Surrogate-model predictions

tetragonal ZrH₂(101)/monoclinic CoGe(110) interface by ML-predicted r²SCAN+rVV10 -> ideal work of separation 2.84 J/m^2
hexagonal ZrB₂(112̄0)/C15 LuIr₂(100) interface by ML-predicted r²SCAN+rVV10 -> ideal work of separation 4.42 J/m^2
film of Cu(001) on Mg-terminated KMgF₃(001) by ML-predicted r²SCAN+rVV10 (remark: this method failed a lab check: a work of adhesion's change between two substrates) -> ideal work of separation 0.5 J/m^2
Pnma PtSi(100) on P63/mmc Ti2AlN(0001) by ML-predicted r²SCAN+rVV10 -> ideal work of separation 4.44 J/m^2
orthorhombic Cr₃C₂(001)/hexagonal TiB₂(101̄1) interface by ML-predicted r²SCAN+rVV10 -> ideal work of separation 4.57 J/m^2
P42/mnm MgF2(110) on Fd-3m Ge(111) by ML-predicted r²SCAN+rVV10 -> ideal work of separation 0.52 J/m^2
Pm-3m PaIr3(100) on P6222 NbSi2(0001) by ML-predicted r²SCAN+rVV10 -> ideal work of separation 5.09 J/m^2
fcc Ag(100)/cubic LaSn₃(110) interface by ML-predicted r²SCAN+rVV10 -> ideal work of separation 1.47 J/m^2
trigonal Ti₂O(101̄0)/orthorhombic GeSe(100) interface by ML-predicted r²SCAN+rVV10 (remark: this method failed a lab check: work of separation) -> ideal work of separation 2.98 J/m^2
P42/mnm IrO2(100) on Cc Cu2SiSe3(010) by ML-predicted r²SCAN+rVV10 (remark: this method failed a lab check: work of separation) -> ideal work of separation 1.71 J/m^2
cubic Sr₃SnO(100)/orthorhombic MgSiN₂(010) interface by ML-predicted r²SCAN+rVV10 (remark: this method failed a lab check: work of separation) -> ideal work of separation 1.92 J/m^2
Fd-3m YPt2(110) on R-3m Cs2O(0001) by ML-predicted r²SCAN+rVV10 (remark: this method failed a lab check: work of separation) -> ideal work of separation 0.46 J/m^2
L10 NbIr(101)/orthorhombic CaBr₂(110) interface by ML-predicted r²SCAN+rVV10 (remark: this method failed a lab check: work of separation) -> ideal work of separation 0.75 J/m^2
film of Ga(010) on C-terminated WC(0001) by ML-predicted r²SCAN+rVV10 (remark: this method has passed no lab check, and failed one on pairs that react) -> ideal work of separation 3.62 J/m^2
tetragonal BaNb₇O₉(001)/hexagonal MoN(101̄0) interface by ML-predicted r²SCAN+rVV10 -> ideal work of separation 1.92 J/m^2
Heusler Co₂MnSn(111)/C15 MgCu₂(111) interface by ML-predicted r²SCAN+rVV10 -> ideal work of separation 3.41 J/m^2